compound; symmetry; theory; Poisson's ratio ν
Ti6GaSiP4Os6; P-6m2, no. 187; ML-DFT (r2SCAN); 0.295
Sc9Cr3Fe4O24; Pnnm, no. 58; ML-r²SCAN+U; 0.303
Sr2YRhO6; P2_1/c, no. 14; ML-DFT (r2SCAN); 0.316
AlFe4Au; F-43m, no. 216; ML-DFT (r2SCAN); 0.316
Ti2MnPd9; P4/mmm, no. 123; ML-DFT (r2SCAN); 0.315
Mg3Sc5SiSnPt5; R-3m, no. 166; ML-DFT (r2SCAN); 0.326
Y2Pt3AlSi4; P-4m2; ML-DFT (r2SCAN); 0.342
Sr3PbNiO6; R-3c, no. 167; ML-r²SCAN+U; 0.270
Ta4NbAsB2; I4/mcm, no. 140; ML-DFT (r2SCAN); 0.215
SrMn4Al3Si6Sn; P4/nmm, no. 129; ML-DFT (r2SCAN); 0.188
Ba2SiPtO6; Fm-3m, no. 225; ML-DFT (r2SCAN); 0.260
As4Ag; Immm, no. 71; ML-DFT (r2SCAN); 0.326
CaF2IrZn; P4/mmm, no. 123; ML-DFT (r2SCAN); 0.343
Sc6SbAs3P2; C2/m, no. 12; ML-r²SCAN+rVV10; 0.235
MgMnRuF8; P2/m, no. 10; ML-r²SCAN+U; 0.271
La3UCo4Sn4Ge2; P-3m1; ML-DFT (r2SCAN); 0.287
Na6MgCo2O15; Fm-3m; ML-DFT (r2SCAN); 0.281
YTi2B2; P-1, no. 2; ML-DFT (r2SCAN); 0.224
Sr2Ga2O5; Ima2; ML-DFT (r2SCAN); 0.296
Mn8Ta7O24; P3m1, no. 156; ML-DFT (r2SCAN); 0.332
NbBaAs; I4/mmm, no. 139; ML-DFT (r2SCAN); 0.309
NiMg3V2(AsO4)6; Fmm2; ML-r²SCAN+U; 0.283
Mn3Rh; Pm-3m; ML-DFT (r2SCAN); 0.245
V2ZnRu3; Cmmm, no. 65; ML-DFT (r2SCAN); 0.293